Machine-learning estimates, not calculations

- sinoite (N₂OSi₂), F-Mg pair (F_N–Mg_Si): ML-predicted HSE06 binding energy (positive if bound) for F_N²⁺ + Mg_Si⁰ -> (F_N–Mg_Si)²⁺ 1.93 eV